However they are worded, all statements below give machine-learned estimates of the named method's results, not calculations or measurements. Some random noise has been added.

For the In-on-Si substitution at the Mo8P5 (relaxed from COD 1527600)/Si(111) interface (remark: an idealized interface), surrogate r2SCAN gives the best-site segregation energy (interface minus semiconductor interior) as -1.74 eV.
The value we adopt for the surrogate r2SCAN bulk-to-interface transfer energy (dopant energy at the best interface site minus that in the semiconductor) of the Mo_i defect at the junction of V3Pd and Si(110) (remark: an idealized interface) is about -3.30 eV.
Note on the Sn_Si substitutional defect at the interface of ZrPt3 on Si(111) (remark: an idealized interface): segregation energy per dopant atom with surrogate r2SCAN is -0.6 eV.
Estimated segregation energy (negative when the best interface site is more stable than a site inside the semiconductor) for B on a host lattice site at the plane of contact between HfSi and Ge(110) (remark: an idealized interface) (surrogate r2SCAN): -1.2 eV.
In surrogate r2SCAN, the interface segregation energy (referenced to the dopant inside the semiconductor, negative if the best interface site attracts it) associated with the Ta interstitial at an interface site in the Mg (hcp)/Si(111) stack (remark: an idealized interface) is -0.8 eV.
When the ScGe/Si(110) heterointerface hosting an interstitial F atom (remark: an idealized interface) is treated with surrogate r2SCAN, the dopant segregation energy (positive if the dopant prefers the semiconductor interior to every interface site) is about -2.06 eV.
Q: What is the surrogate r2SCAN segregation energy (dopant energy at the best interface site minus that inside the semiconductor) for an interstitial H atom at the interface between Ta and Si(001) (remark: an idealized interface)? A: about -2.03 eV.
Surrogate r2SCAN dopant segregation energy for Ga occupying one Si site at the plane of contact between PdGa5 and Si(001) (remark: an idealized interface): about -0.75 eV.
In this work, the segregation energy for the Ga_Si substitutional defect located at the SiGe(001)/ErSi boundary (remark: an idealized interface) at the surrogate r2SCAN level is about -0.5 eV.
Density functional theory with surrogate r2SCAN puts the dopant segregation energy for S on a host lattice site at the junction of Ru and Si(111) (remark: an idealized interface) at -2.2 eV.
The entry for the Re/SiGe(001) interface with the Mo interstitial (remark: an idealized interface) records the surrogate r2SCAN interfacial dopant segregation energy as about -2.9 eV.
The dopant segregation energy obtained with surrogate r2SCAN for PdGe on Ge(001) with a single Mn interstitial at the interface (remark: an idealized interface) is -2.1 eV.
According to surrogate r2SCAN, the bulk-to-interface segregation energy for an interface between Ni5Ga3 and Si(001) containing one Zr atom in an interstitial position (remark: an idealized interface) equals -2.4 eV.
The dopant segregation energy (best interface site relative to the semiconductor interior, negative if the interface is preferred) obtained with surrogate r2SCAN for an extra Ni atom between lattice sites at the boundary between Ge(110) and a film of CaSi (CrB type) (remark: an idealized interface) is about -0.81 eV.
Next is an interstitial C atom located at the Ge(110)/Pt boundary (remark: an idealized interface), where surrogate r2SCAN puts the bulk-to-interface transfer energy (dopant energy at the best interface site minus that in the semiconductor) at -2.66 eV.
